According to ML-r2SCAN, amorphous Ir63Y37 oxide (remark: a learned potential made the glass) has a static relative permittivity of 16.6.
At the ML-r2SCAN level, amorphous Sb3Se79Te18 (remark: a learned potential made the glass) shows a static relative permittivity of 14.6.